Values estimated by a neural network for real and hypothetical materials (not first-principles results):

When P-3m1 CaO2H2(0001) on F-43m GaAs(110) is calculated with ML-r2SCAN+rVV10 with HSE06 band edges, the valence-band offset (CaO2H2 minus GaAs) is -0.95 eV.

When the I-42d AgInSe2(110)/P2/c GdTaO4(001) heterojunction is calculated with ML-r2SCAN+rVV10 with HSE06 band edges (remark: 4f levels left out), the valence-band offset (AgInSe2 minus GdTaO4) is 2.88 eV.

We ran ML-r2SCAN+rVV10 with HSE06 band edges on P-6m2 GaSe(0001) on C2/c CaAl4O7(110) and found that its valence-band offset (GaSe minus CaAl4O7) is 1.34 eV.

When the P6/mmm Li3N(10-10)/I4/mmm SrO2(001) heterojunction is calculated with ML-r2SCAN+rVV10 with HSE06 band edges, the valence-band offset (Li3N minus SrO2) is 2.72 eV.

When Fm-3m NaCl(100) on F-43m BeS(100) is calculated with ML-r2SCAN+rVV10 with HSE06 band edges, the valence-band offset (NaCl minus BeS) is -2.87 eV.

We ran ML-r2SCAN+rVV10 with HSE06 band edges on the Fm-3m CaF2(110)/P6_3/mmc LiO(11-20) heterojunction and found that its valence-band offset (CaF2 minus LiO) is -3.10 eV.

We ran ML-r2SCAN+rVV10 with HSE06 band edges on Pnma NaMgF3(010) on Cmcm CaSO4(001), fit 2 and found that its valence-band offset (NaMgF3 minus CaSO4) is -1.38 eV.

When the P6_3/mmc WSe2(0001)/I4mm BaSrTi2O6(100) [perovskite (110)] heterojunction is calculated with ML-r2SCAN+rVV10 with HSE06 band edges, the valence-band offset (WSe2 minus BaSrTi2O6) is 2.05 eV.

When the Cmce P(010)/P4/nmm ThOSe(001) heterojunction, fit 2 is calculated with ML-r2SCAN+rVV10 with HSE06 band edges, the valence-band offset (P minus ThOSe) is 1.39 eV.

We ran ML-r2SCAN+rVV10 with HSE06 band edges on P41212 SiO2(001) on Pnnm FeSe2(001) and found that its valence-band offset (SiO2 minus FeSe2) is -3.28 eV.

We ran ML-r2SCAN+rVV10 with HSE06 band edges on the R-3m RbPrSe2(0001)/F-43m ScNiSb(100) heterojunction (remark: 4f levels left out) and found that its valence-band offset (RbPrSe2 minus ScNiSb) is -0.31 eV.

We ran ML-r2SCAN+rVV10 with HSE06 band edges on the P-3m1 ZrS2(0001)/I-42d CuGaSe2(110) heterojunction and found that its valence-band offset (ZrS2 minus CuGaSe2) is -1.00 eV.

We ran ML-r2SCAN+rVV10 with HSE06 band edges on the Fm-3m AgCl(110)/F-43m TiCoSb(100) heterojunction, fit 2 and found that its valence-band offset (AgCl minus TiCoSb) is -1.35 eV.

When the Fm-3m Rb2S(110)/Fm-3m K2S(110) heterojunction is calculated with ML-r2SCAN+rVV10 with HSE06 band edges, the valence-band offset (Rb2S minus K2S) is 0.23 eV.

We ran ML-r2SCAN+rVV10 with HSE06 band edges on Fddd Ag2SO4(011) on P4mm BaTiO3(100) and found that its valence-band offset (Ag2SO4 minus BaTiO3) is 0.29 eV.

When the Pnma YF3(010)/P4_2/nmc HfO2(101) heterojunction is calculated with ML-r2SCAN+rVV10 with HSE06 band edges, the valence-band offset (YF3 minus HfO2) is -2.68 eV.

We ran ML-r2SCAN+rVV10 with HSE06 band edges on I-42d ZnSnP2(110) on P4/nmm LaOF(001) and found that its valence-band offset (ZnSnP2 minus LaOF) is 2.56 eV.

When the Fm-3m K2Te(111)/P-3m1 HfS2(0001) heterojunction is calculated with ML-r2SCAN+rVV10 with HSE06 band edges, the valence-band offset (K2Te minus HfS2) is 1.36 eV.

We ran ML-r2SCAN+rVV10 with HSE06 band edges on F-43m ZnTe(110) on I-42d CuGaS2(101) and found that its valence-band offset (ZnTe minus CuGaS2) is 0.29 eV.

When the Cm ScAl3N4(010) [wurtzite (11-20)]/P4_2/mnm ZnF2(110) heterojunction, fit 2 is calculated with ML-r2SCAN+rVV10 with HSE06 band edges, the valence-band offset (ScAl3N4 minus ZnF2) is 2.47 eV.

When P-3m1 ZrS2(0001) on I4/mcm TlInSe2(100) is calculated with ML-r2SCAN+rVV10 with HSE06 band edges, the valence-band offset (ZrS2 minus TlInSe2) is -0.96 eV.

We ran ML-r2SCAN+rVV10 with HSE06 band edges on F-43m HfPdSn(110) on F-43m GaP(110) and found that its valence-band offset (HfPdSn minus GaP) is 0.69 eV.

We ran ML-r2SCAN+rVV10 with HSE06 band edges on the C2/c ZnSiO3(100)/F-43m InP(111)A heterojunction, fit 3 and found that its valence-band offset (ZnSiO3 minus InP) is -2.75 eV.

We ran ML-r2SCAN+rVV10 with HSE06 band edges on the Pbcn AlTaO4(010)/P2_1/c Bi2O3(010) heterojunction, fit 2 and found that its valence-band offset (AlTaO4 minus Bi2O3) is -0.98 eV.

When the P6_3/mmc WSe2(0001)/Pna2_1 BiInO3(010) heterojunction is calculated with ML-r2SCAN+rVV10 with HSE06 band edges, the valence-band offset (WSe2 minus BiInO3) is 1.47 eV.

We ran ML-r2SCAN+rVV10 with HSE06 band edges on the F-43m GaAs(110)/F-43m BN(110) heterojunction and found that its valence-band offset (GaAs minus BN) is 2.40 eV.

We ran ML-r2SCAN+rVV10 with HSE06 band edges on the I4_1/a BaWO4(101)/Pnnm FeSe2(101) heterojunction and found that its valence-band offset (BaWO4 minus FeSe2) is -1.96 eV.

We ran ML-r2SCAN+rVV10 with HSE06 band edges on F-43m ZnS(110) on Amm2 KNbO3(010) and found that its valence-band offset (ZnS minus KNbO3) is 2.19 eV.

When the R-3 TiNb3O6(10-11)/C2/m As2Te3(001) heterojunction is calculated with ML-r2SCAN+rVV10 with HSE06 band edges, the valence-band offset (TiNb3O6 minus As2Te3) is -0.44 eV.

When the I-42d MgGeP2(101)/I4/mmm Rb2HgO2(001) heterojunction is calculated with ML-r2SCAN+rVV10 with HSE06 band edges, the valence-band offset (MgGeP2 minus Rb2HgO2) is 0.94 eV.

We ran ML-r2SCAN+rVV10 with HSE06 band edges on the F-43m BeS(110)/Fd-3m C(110) heterojunction and found that its valence-band offset (BeS minus C) is -1.07 eV.

We ran ML-r2SCAN+rVV10 with HSE06 band edges on P42/mnm MgTa2O6(101) on P63/mmc InGaO3(10-12) and found that its valence-band offset (MgTa2O6 minus InGaO3) is 0.46 eV.